Estimates, from a fitted model

ML-estimated band gap [eV]:
SiPt<sub>2</sub>W<sub>3</sub>S<sub>10</sub> 1.02
CuSiH<sub>1.8</sub>Ag<sub>0.2</sub>O<sub>4</sub> 3.38
Cs1.9Rb0.1LiYCl6 7.46
Zn<sub>3</sub>Ga<sub>6</sub>Bi<sub>4</sub>O<sub>18</sub> 2.82
Pt<sub>0.6</sub>Cd<sub>0.4</sub>S 1.37
MnCaTa<sub>1.8</sub>Nb<sub>0.2</sub>O<sub>7</sub> 2.83
La<sub>2</sub>Ga<sub>0.33</sub>Sb<sub>0.85</sub>P<sub>0.15</sub>S<sub>5</sub> 2.04
Ti<sub>0.05</sub>Zr<sub>1.95</sub>SN<sub>2</sub> 2.78
Ag<sub>2</sub>Nb<sub>0.8</sub>Sb<sub>0.2</sub>CuSe<sub>4</sub> 1.75
V1.96As0.04Bi4O11 (P-1) 2.15
Zn<sub>0.85</sub>Mn<sub>0.15</sub>Se 2.79
K4Te3PdI12 1.21
K<sub>2</sub>Re<sub>0.06</sub>Se<sub>2</sub>Mo<sub>1.94</sub>O<sub>11</sub> 3.06
Yb<sub>2</sub>FeO<sub>4</sub> 3.16
Cs2NaCrS4 1.84
CrSnTe3 (R-3) 0.20
Bi<sub>0.2</sub>Sc<sub>1.8</sub>S<sub>3</sub> 1.68
CdIn2S3.68Se0.32 (Fd-3m) 2.23
KCuSe<sub>3</sub>Ge 1.52
EuLu1.96Dy0.04BrO4 (P4/mmm) 2.70
RbCoLi4O4 1.89
BaAl4Zn2SeS10 3.44
ordered Al<sub>0.25</sub>In<sub>0.75</sub>As 0.95
Mo<sub>3</sub>SO<sub>8</sub> 2.23
Ba<sub>5</sub>Ga<sub>1.95</sub>Al<sub>0.05</sub>Se<sub>8</sub> 2.45
CaSe2 1.96
Li<sub>6</sub>CaCu<sub>2</sub>Sb<sub>4</sub> 0.66
LiAl<sub>0.4</sub>B<sub>0.6</sub>Se<sub>2</sub> 3.40
La<sub>4</sub>AlAsS<sub>9</sub> 2.39
NaScSi<sub>2</sub>S<sub>6</sub> 2.69
Fe0.9Ga0.1Br2 3.59
Cu<sub>1.95</sub>Zn<sub>1.1</sub>Sn<sub>0.96</sub>Se<sub>3.92</sub>Te<sub>0.08</sub> 1.03